Surrogate-model predictions

## hexagonal Co(10-10) on TiSi2-type RuAl<sub>2</sub>(101)
ML-predicted r2SCAN+rVV10 results
remark: this method failed a lab check: work of separation
ideal work of separation (W<sub>sep</sub>): 4.09 J m-2

## I222 Ag2BaSnSe4(010) on P-3m1 CaMg2Sb2(10-11)
ML-predicted r2SCAN+rVV10 results
ideal work of separation (W<sub>sep</sub>): 0.41 J m-2

## α-Pa(101) on hexagonal SrAg<sub>5</sub>(0001)
ML-predicted r2SCAN+rVV10 results
ideal work of separation (W<sub>sep</sub>): 2.61 J m-2

## trigonal Sb<sub>2</sub>Te(0001) on CsCl-type NdCd(110)
ML-predicted r2SCAN+rVV10 results
ideal work of separation (W<sub>sep</sub>): 1.4 J m-2

## tetragonal TiAl<sub>3</sub>(101) on tetragonal Y<sub>2</sub>BiO<sub>2</sub>(001)
ML-predicted r2SCAN+rVV10 results
ideal work of separation (W<sub>sep</sub>): 2.3 J m-2

## cubic C(110) on cubic ZnSe<sub>2</sub>(110)
ML-predicted r2SCAN+rVV10 results
ideal work of separation (W<sub>sep</sub>): 1.54 J m-2

## tetragonal Zr<sub>3</sub>Te(100) on tetragonal Ta<sub>2</sub>B(001)
ML-predicted r2SCAN+rVV10 results
ideal work of separation (W<sub>sep</sub>): 3.54 J m-2

## Rh(111) on top of ThO<sub>2</sub>(110) (fluorite type)
ML-predicted r2SCAN+rVV10 results
remark: this method failed a lab check: a work of adhesion's change between two substrates
separation work: 1.38 J m-2

## D03 Fe<sub>3</sub>Al(111) on cubic BeS(100)
ML-predicted r2SCAN+rVV10 results
remark: this method failed a lab check: work of separation
ideal work of separation (W<sub>sep</sub>): 1.91 J m-2

## cubic V<sub>3</sub>Si(100) on monoclinic Ga<sub>2</sub>O<sub>3</sub>(100)
ML-predicted r2SCAN+rVV10 results
remark: this method failed a lab check: work of separation
ideal work of separation (W<sub>sep</sub>): 1.4 J m-2

## hexagonal Pd<sub>2</sub>Ge(10-10) on rhombohedral Ni<sub>3</sub>S<sub>2</sub>(01-12)
ML-predicted r2SCAN+rVV10 results
ideal work of separation (W<sub>sep</sub>): 2.68 J m-2

## hexagonal Hf<sub>5</sub>Al<sub>3</sub>N(10-10) on tetragonal Y<sub>2</sub>BiO<sub>2</sub>(001)
ML-predicted r2SCAN+rVV10 results
ideal work of separation (W<sub>sep</sub>): 2.22 J m-2

## cubic CsBr(110) on cubic CdS(110)
ML-predicted r2SCAN+rVV10 results
ideal work of separation (W<sub>sep</sub>): 0.45 J m-2

## orthorhombic SrSi<sub>6</sub>N<sub>8</sub>(100) on tetragonal TeO<sub>2</sub>(101)
ML-predicted r2SCAN+rVV10 results
ideal work of separation (W<sub>sep</sub>): 1.91 J m-2

## Fm-3m Al(111) on P6/mmm LaCu2(0001)
ML-predicted r2SCAN+rVV10 results
ideal work of separation (W<sub>sep</sub>): 2.63 J m-2

## orthorhombic MoP<sub>2</sub>(021) on rock-salt TbTe(100)
ML-predicted r2SCAN+rVV10 results
ideal work of separation (W<sub>sep</sub>): 1.55 J m-2

## hexagonal SrAs(10-10) on cubic GaSb(110)
ML-predicted r2SCAN+rVV10 results
ideal work of separation (W<sub>sep</sub>): 1.01 J m-2

## CsCl-type NdZn(110) on rhombohedral RbHoSe<sub>2</sub>(10-14)
ML-predicted r2SCAN+rVV10 results
remark: this method failed a lab check: work of separation
ideal work of separation (W<sub>sep</sub>): 1.1 J m-2

## fcc Pt(100) on rhombohedral MnTiO<sub>3</sub>(0001)
ML-predicted r2SCAN+rVV10 results
remark: this method failed a lab check: work of separation
ideal work of separation (W<sub>sep</sub>): 1.32 J m-2

## hexagonal Pt<sub>2</sub>Ge(10-10) on cubic Ag<sub>2</sub>O(110)
ML-predicted r2SCAN+rVV10 results
remark: this method failed a lab check: work of separation
ideal work of separation (W<sub>sep</sub>): 2.22 J m-2

## 413 MAX phase AlTi<sub>4</sub>N<sub>3</sub>(0001) on hexagonal Ti<sub>2</sub>AlC(0001)
ML-predicted r2SCAN+rVV10 results
ideal work of separation (W<sub>sep</sub>): 4.9 J m-2

## hcp Os(10-10) on cementite-type Cr<sub>3</sub>C(010)
ML-predicted r2SCAN+rVV10 results
ideal work of separation (W<sub>sep</sub>): 7.6 J m-2

## I-42m Cu2ZnSiTe4(110) on F-43m GaSb(110)
ML-predicted r2SCAN+rVV10 results
ideal work of separation (W<sub>sep</sub>): 0.64 J m-2

## P63/mmc Zr(10-11) on Pnna BiTaO4(100)
ML-predicted r2SCAN+rVV10 results
remark: this method failed a lab check: work of separation
ideal work of separation (W<sub>sep</sub>): 3.63 J m-2